Q: What does ML-DFT (r2SCAN) give for amorphous SiO2/HfO2 with an oxide layer of 50% Rb and 50% Th (remark: a learned potential made the glass; this method failed a lab check; the HfO2 is largely crystalline)?
A: The threshold shift is -1.197 V.

Q: What does ML-DFT (r2SCAN) give for FrMgAlP₂ in Cccm, no. 66 (temperature: 300)?
A: The mean lattice thermal conductivity with one isotope of each element at 300 K by the Boltzmann equation in r2SCAN is 3.5 W/(m K).